Machine-learning estimates, not calculations

Within estimated HSE06, the 1NN complex of one B atom in place of a host C atom with a single K interstitial in 4H-SiC is found to have a binding energy of the pair in charge state 0 of 0.83 eV.

Within ML-predicted HSE06, Ta replacing a Hf atom next to an extra, interstitial Fe atom in polar orthorhombic HfO2 is found to have a binding energy for E_F pinned at mid-gap of -0.02 eV.

C on O's site next to Sb on Al's site in theta-Al2O3 (space group C2/m) was studied in ML-predicted HSE06, where its neutral binding energy equals 3.17 eV.